{"formula": "Al4Ga6Sn5Te15Se5", "sg": "P1", "xc": "ML-r2SCAN+rVV10 and PBEsol+U", "maximum longitudinal piezoelectric strain coefficient [pC/N]": 6.6}